Estimates for ideal, clean interfaces

cubic V₃Sb(100)/monoclinic NbAs₂(201̄) interface by estimated r2SCAN+rVV10 → work of separation per unit area 3.06 J/m^2
chalcopyrite AgInTe₂(110)/trigonal AgScSe₂(101̄4) interface by estimated r2SCAN+rVV10 → work of separation per unit area 0.51 J/m^2
Mg(0001) on CeO2(110) (fluorite structure) by estimated r2SCAN+rVV10 (remark: this method failed a lab check: a work of adhesion's change between two substrates) → interface separation energy 1.85 J/m^2
cubic RhSi(110)/cubic InSb(110) interface by estimated r2SCAN+rVV10 (remark: this method failed a lab check: work of separation) → work of separation per unit area 1.32 J/m^2